Values estimated by a neural network for real and hypothetical materials

| Crystal | Symmetry | Method | Result |
|---|---|---|---|
| FeCa4Co4 | I4/mmm | ML-DFT-r2SCAN | maximum plasma frequency 2.7 eV |
| tetragonal Mg2In12PdPt7 | #121 | ML-DFT-r2SCAN | plasma frequency along the direction where it is lowest 3.6 eV |